crystal  space group  functional  work function [eV]
Y<sub>2</sub>BNi<sub>2</sub>(011)  Pnma, orthorhombic  ML-r2SCAN  2.8